compound & symmetry & case & theory & remark & result \\
\hline
AuBi3O6 & P2/m & (10-2) slab & ML-r²SCAN & - & surface energy per unit area 0.36 J/m2 \\
film of La3Ni on HfO2 & - & - & ML-r²SCAN & a learned potential made the glass & unrelaxed interfacial separation energy per unit area 3.13 J/m2 \\
Si7Bi2P14O52 & C2 & - & ML-r²SCAN & - & shear modulus of elasticity 55 GPa \\
VCuAg2Se2S2 & P2 & temperature: 300 & ML-r²SCAN & - & mean κ_lat at 300 K with no phonon–isotope scattering (r2SCAN phonon BTE) 1.11 W m⁻¹ K⁻¹ \\